Learned estimates of DFT results for known or invented materials (not calculations)

compound, symmetry, system, functional, remark, result
trigonal GeO₂ (10-11)/Sr₄N₂O (001) [I4/mmm] junction, -, -, ML-r²SCAN+rVV10 with HSE06 band edges, -, valence band lineup (GeO₂ measured from Sr₄N₂O) -4.07 eV
YAl₀.₂₅Lu₀.₇₅O₃/CaZr₀.₇₅Sn₀.₂₅O₃ heterojunction (substrate: NaNbO₃(001)), -, -, an ML model of a dielectric-dependent hybrid + spin-orbit coupling, this method failed a lab check, valence band lineup (YAl₀.₂₅Lu₀.₇₅O₃ measured from CaZr₀.₇₅Sn₀.₂₅O₃) 1.06 eV
AgInPt₅, P4/mmm, (112) slab, an ML model of the study of adsorption in HSE06 (starting from r²SCAN's structures), -, HSE06 adsorption energy of H -0.74 eV
Br₃Cl₂CsLi₂Pb, P-6c2, -, ML-HSE, -, predicted band gap 4.40 eV
Cd₂O₇SrTe₂, C2, Te_Cd center, ML-r²SCAN with HSE06 band edges, further charges may be stable, (+/0) CTL above the VBM 2.35 eV
HMnO, P-4m2, (102) slab, ML-r²SCAN, -, E_surf 0.61 J/m2
Gd2TaNbO8, R3m, Ta vacancy, ML-HSE, further charges may be stable, (0/-) CTL above the VBM 1.78 eV
O in hcp Co at 750 K, -, -, ML-r²SCAN, -, segregation free energy at grain boundaries (ΔF_seg) -0.87 eV